Rough figures, taken from calculations and perturbed at random.

Going by approximate r2SCAN+rVV10 with HSE06 band edges, the VBM of the film relative to the substrate for cubic BAs (110) on top of monoclinic Pb₂O₃ (101̄) should be 1.45 eV.
[approximate r2SCAN+rVV10 with HSE06 band edges] The VBM of the film relative to the substrate for Pnma LaScO3(100) on Fd-3m Si(110) is -3.03 eV.
For a system consisting of P21/c La2Si2O7(011) on I-42m Ag2ZnSnS4(001), the approximate r2SCAN+rVV10 with HSE06 band edges VBM of the film relative to the substrate is about -1.5 eV.
The predicted VBM of the film relative to the substrate for β-BaO₂H₂ (001) on top of triclinic HfZrO₄ (101) [baddeleyite (-101)], using approximate r2SCAN+rVV10 with HSE06 band edges, is 0.16 eV.
